# Surrogate-model predictions for real and hypothetical materials (not first-principles results)

At the ML-HSE06 with spin–orbit coupling level, the Al0.75Ga0.25P/In0.6875Al0.3125As0.5625P0.4375 interface on InP(001) (remark: this method failed a lab check) shows a valence band offset E_v(Al0.75Ga0.25P) − E_v(In0.6875Al0.3125As0.5625P0.4375) of -0.12 eV.
According to ML-HSE06 hybrid DFT, AgInTeS [I2_12_12_1, no. 24] has a clamped-ion dielectric permittivity ε(∞) of 7.25.
According to ML-r2SCAN with hybrid band edges, the a-Ti0.8Al0.2O1.9–Si interface (remark: a learned potential made the glass; this method failed a lab check) has a conduction band offset E_c(Ti0.8Al0.2O1.9) − E_c(Si) of 0.17 eV.
According to ML-r2SCAN meta-GGA, oxygen in nickel at 800 K has an intergranular segregation free energy of -1.28 eV.
According to ML-r2SCAN meta-GGA, a (111)-oriented ZrCu4Ag surface [F-43m, no. 216] has an E_ads of CH3 (r2SCAN) of 0.23 eV.
At the ML-r2SCAN+rVV10 level, a (110)-oriented K5Se2I surface [I4/mcm, no. 140] (from the bulk band edges) shows an ionization energy of 3.31 eV.
According to ML-r2SCAN meta-GGA, the (112) surface of Zn3Au4Hf [P4/mmm] has a work function of 4.57 eV.
According to ML-r2SCAN with HSE06 band edges, Br on S's site in Cu2GaAlSe2S2 [C2] (in the growth that favours it most) (remark: further charges may be stable) has a formation energy with the Fermi level at midgap of 1.21 eV.
According to ML-r2SCAN+rVV10 with HSE06 band edges, Cmcm VB(010) on P42/nmc ZrO2(001) (remark: this method failed a lab check) has an n-type Schottky barrier of 1.27 eV.
According to ML-r2SCAN meta-GGA, Ge4SiO4TeSe5 [P-4, no. 81] (remark: without LO-TO splitting) has a highest Γ-point phonon frequency of 1004 1/cm.
According to ML-r2SCAN meta-GGA, V3Rh on CdTe(110) has an interface energy of 1.37 J/m^2.
At the ML-r2SCAN meta-GGA level, a (100)-oriented YUIr2Os2 surface [Cmc2_1, no. 36] shows a work function of 3.83 eV.
At the ML-r2SCAN+U and HSE06 level, FeAl2O4 [I4_1/amd, no. 141] shows a static dielectric constant κ of 10.9.
According to ML-HSE06 hybrid DFT, a (111)-oriented Sr2VO4 surface [Pbam, no. 55] (from the bulk band edges) has an ionization energy of 4.18 eV.
According to ML-r2SCAN meta-GGA, a neutral nitrogen vacancy (VN) in K3GaN2 [P2_1/c, no. 14] (under nitrogen-rich conditions) has an energy of formation of 1.39 eV.
According to ML-r2SCAN meta-GGA, AlTa3O9 [P-6c2, no. 188] has a shear modulus of 22.1 GPa.
According to ML-r2SCAN meta-GGA, Sr3In2O6 [Pmc2_1, no. 26] has a hole effective mass of 2.47 m_e.
At the ML-r2SCAN with HSE06 band edges level, ZrNi3 on Ga2AsP(001) (remark: this method failed a lab check) shows an n-type Schottky barrier of 0.95 eV.
At the ML-r2SCAN and r2SCAN+rVV10 level, KC2N2I [C2/m, no. 12] shows a clamped-ion dielectric permittivity ε(∞) of 2.62.
At the ML-r2SCAN+rVV10 with HSE06 band edges level, the Sc(10-10)–single-layer BiOBr interface (remark: this method failed a lab check) shows an n-type Schottky barrier of -0.54 eV.
According to ML-HSE06 hybrid DFT, LuOsH5 [Cmcm, no. 63] has a predicted E_g of 2.52 eV.
At the ML-HSE06 hybrid DFT level, a (111)-oriented BaScAgSe3 surface [Cmcm, no. 63] (from the bulk band edges) shows an ionization energy of 4.82 eV.
According to ML-r2SCAN meta-GGA, Sr2LaGaO6 [C2/m, no. 12] has a hole effective mass of 2.64 m_e.
According to ML-r2SCAN with HSE06 band edges, erbium replacing gallium (ErGa) in ordered Ga0.125Al0.875N [Cm, no. 8] (under the most favorable growth conditions for the defect) (remark: further charges may be stable) has a formation energy with the Fermi level at midgap of 1.86 eV.